Approximate values: calculated results with some random noise added.

Estimated VBO (first layer relative to the second layer) for GaAs/GaAs₀.₈₁₂₅Sb₀.₁₈₇₅, strained to Al₀.₈₇₅Ga₀.₁₂₅As (001) (approximate HSE06+SOC): -0.4 eV.
The value we adopt for the approximate HSE charge-state transition level (+1/0) referenced to the VBM of a Mg-site vacancy next to a Ti substitutional on Mg (V_Mg–Ti_Mg) in periclase (magnesium oxide) is about 0.61 eV.
The approximate r²SCAN number for the metastable charge-state transition level (+1/0) referenced to the VBM of an oxygen divacancy (V_O–V_O) in α-tin monoxide (P4/nmm) is about 0.2 eV.
Question: For the Hf₅Si₃–SiGe(110) interface, what is the electron Schottky barrier in approximate r2SCAN with HSE06 band edges? Answer: about 0.30 eV.
Next is an Y substitutional on Al next to an O substitutional on N (Y_Al–O_N) in wurtzite aluminum nitride, where approximate HSE puts the E_bind (neutral defects, energy cost of separating the pair) at 1.0 eV.
Our approximate HSE estimate of the E_bind ((N_O-V_O)• formed from N_O′ + V_O••, energy cost of separating the pair) for N on O's site next to a vacancy of O in HfO2 (Pca21) (remark: a level of N_O–v_O may be missing) is about 0.72 eV.
In approximate r²SCAN, the charge-state transition level (+1/0) referenced to the VBM associated with a C substitutional next to an Au substitutional (C_Si–Au_Si) in diamond cubic silicon (Fd3̄m) is 0.08 eV.
The approximate PBE0 charge-state transition level (-1/-2) referenced to the VBM for a Ca substitutional on Sn (Ca_Sn) in rutile tin dioxide is 1.68 eV.
The energy difference ΔE (As site in the bulk-like region of In₀.₅Ga₀.₅As minus main interfacial site) for bismuth occupying the arsenic site at the boundary between the In₀.₅Al₀.₅As layer and the underlying In₀.₅Ga₀.₅As(001) (1.44×10¹⁴/cm²), according to approximate r²SCAN, is 0.00 eV.
Next is a Zn-site vacancy next to an Ag substitutional on Zn (V_Zn–Ag_Zn) in sphalerite (zinc sulphide) (remark: Ag_Zn–v_Zn(+1) can rearrange into a lower defect; the host may rearrange around Ag_Zn–v_Zn(+1); the host may rearrange around Ag_Zn–v_Zn(0); Ag_Zn–v_Zn can rearrange into a lower defect), where approximate HSE puts the charge-state transition level (+1/0) referenced to the VBM at -0.2 eV.
The approximate r²SCAN E_bind ((C_Si-Ti_Si)′′′′ formed from C_Si′′ + Ti_Si′′, energy cost of separating the pair) for a Ti substitutional on Si next to a C substitutional on Si (Ti_Si–C_Si) in beta-silicon nitride (remark: some electrons of C_Si–Ti_Si(-4) may be the host's own; C_Si–Ti_Si(-4) may not be converged) is about 0.21 eV.
According to approximate HSE, the E_bind (neutral defects, energy cost of separating the pair) for a Mg substitutional on Ga next to a Ge substitutional on Ga (Mg_Ga–Ge_Ga) in wurtzite gallium nitride (P6₃mc) equals 3.73 eV.
Q: What is the approximate r²SCAN E_seg (relative to bulk In₀.₂₅Ga₀.₇₅N) for sulfur occupying the nitrogen site at the boundary between the In₀.₂₅Ga₀.₇₅N layer and the underlying GaN(0001) (0.95×10¹⁴/cm²)? A: -0.20 eV.
For vacancy-assisted diffusion of substitutional Al on Si sites in diamond-cubic silicon (q=0, unpaired electrons: 1), the approximate HSE E_mig for 3D diffusion is about 1.78 eV.
Note that the approximate PBE0 E_bind ((In_Ga-Gaᵢ)• formed from In_Ga× + Gaᵢ•, energy cost of separating the pair) for a Ga interstitial next to an In substitutional on Ga (Gaᵢ–In_Ga) in beta-gallium(III) oxide is 0.07 eV.
The approximate HSE06+SOC prediction for the dopant segregation energy referenced to the bulk of B_Si at the a-Ti₀.₅₀Si₀.₅₀/Si contact (plane 5, site 8, 4 Si neighbours, wide sample 1) is about -0.80 eV.
For a N substitutional on O next to a Hf substitutional on Zr (N_O–Hf_Zr) in monoclinic zirconium dioxide (P2₁/c), the lowest calculated energy vs. the NN pair (charge -1, separation 3.88 Å) expected from approximate r²SCAN is 0.06 eV.
